Predictions of a model fitted to DFT for known or invented materials:

Q: What does ML-hybrid DFT (HSE06) give for tetragonal MoFe3S12 in I4/mmm?
A: The predicted band gap is 0.07 eV.

Task: estimate the ML-hybrid DFT (HSE06) result for trigonal Sb7AlGe8Te20 in P3m1.
Answer: predicted band gap 0.65 eV

Q: What does ML-GW (G0W0@r2SCAN) give for hexagonal mercury titanate in P63/mmc?
A: The predicted band gap is 2.41 eV.

Q: What does ML-hybrid DFT (HSE06) give for Mn9As2Se6 in Pmm2?
A: The predicted band gap is 1.62 eV.

Task: estimate the ML-hybrid DFT (HSE06) result for trigonal KTlGeF6 in P312.
Answer: predicted band gap 6.14 eV

Task: estimate the ML-hybrid DFT (HSE06) result for SiN3 in P63mc.
Answer: predicted band gap 2.86 eV

Task: estimate the ML-hybrid DFT (HSE06) result for hexagonal Rb12Gd3InS12 in P63mc.
Answer: predicted band gap 3.09 eV

Task: estimate the ML-hybrid DFT (HSE06) result for Sc2Zr3Te6 in P-31m.
Answer: predicted band gap 0.00 eV

Q: What does ML-hybrid DFT (HSE06) give for tetragonal Li2ZnSiTe4 in I-42m?
A: The predicted band gap is 1.71 eV.

Q: What does ML-hybrid DFT (HSE06) give for triclinic Mn2CN6O2 in P-1?
A: The predicted band gap is 1.97 eV.

Task: estimate the ML-hybrid DFT (HSE06) result for tetragonal Sc10BAs7Se2 in I4/m.
Answer: predicted band gap 0.00 eV

Q: What does ML-hybrid DFT (HSE06) give for hexagonal Sr2Pb in P63/mmc?
A: The predicted band gap is 0.00 eV.

Q: What does ML-hybrid DFT (HSE06) give for Bi4TiO8 in C2/m?
A: The predicted band gap is 2.98 eV.

Task: estimate the ML-GW (G0W0@r2SCAN) result for tetragonal Li2Ti3Pt2SiIn3 in I-4m2.
Answer: predicted band gap 0.73 eV

Q: What does ML-DD-r2SCANH with spin-orbit coupling give for monoclinic Sr5Ge3Rh4Se8S6 in Cc?
A: The predicted band gap is 1.76 eV.

Task: estimate the ML-hybrid DFT (HSE06) result for rhombohedral NaInSi7P2 in R3m.
Answer: predicted band gap 0.81 eV